Task: estimate the ML-r2SCAN result for W8RuAl2 in No. 71.
Answer: formation energy per atom -0.03 eV per atom

Q: What does ML-r2SCAN give for the (010) facet of Ca2TiSe4 in No. 61 (from the bulk band edges)?
A: The ionization energy is 5.60 eV.

Task: estimate the ML-r²SCAN+rVV10 result for amorphous Ta21S53Te26 (remark: a learned potential made the glass).
Answer: formation energy per atom (E_form) -0.55 eV per atom

Q: What does ML-r²SCAN with HSE06 band edges give for a film of CuTe on O-terminated diamond(001) (remark: this method failed a lab check)?
A: The φBn is 2.56 eV.

Q: What does ML-r2SCAN give for MgCu3PoB8Te3O24 in No. 7?
A: The shear modulus of elasticity is 43.0 GPa.

Task: estimate the ML-r²SCAN+rVV10 result for the wolframite-type InTaO4(−111)–Os(0001) interface (remark: this method failed a lab check).
Answer: work of separation W_sep 1.72 J m-2

Task: estimate the ML-r²SCAN+rVV10 result for the (100) facet of AlSnSe in No. 57.
Answer: work function φ 4.59 eV

Task: estimate the ML-r²SCAN+U result for the (0001) facet of Ge3MoO6 in No. 149.
Answer: ionization energy 5.84 eV

Task: estimate the ML-r2SCAN result for amorphous 52ZnO·27MgO·21SiO2 (remark: a learned potential made the glass).
Answer: DC dielectric constant 9.8

Task: estimate the ML-r²SCAN with HSE06 band edges result for a film of FeB4 on CdTe(001) (remark: this method failed a lab check).
Answer: φBn 0.36 eV

Task: estimate the ML-r²SCAN+rVV10 result for the monoclinic BiVO4(010)/cubic HfO2(111) interface (remark: this method failed a lab check).
Answer: work of separation W_sep 1.56 J m-2

Task: estimate the ML-r²SCAN with HSE06 band edges result for MgY on 4H-SiC(0001) (remark: this method failed a lab check).
Answer: φBn 1.12 eV

Q: What does ML-r²SCAN+rVV10 give for amorphous 75.8MgO·24.2B2O3 (remark: a learned potential made the glass)?
A: The density is 2.71 g/cm^3.

Q: What does ML-HSE06 give for the (010) surface of La3AgO5 in Pbca (from the bulk band edges)?
A: The ionization energy is 4.70 eV.

Task: estimate the ML-r²SCAN+rVV10 result for the (11-2) facet of Cu2CTe3 in No. 1.
Answer: work function φ 4.88 eV

Q: What does ML-r²SCAN+rVV10 give for P2S in P21/m?
A: The hole eff. mass is 0.62 m₀.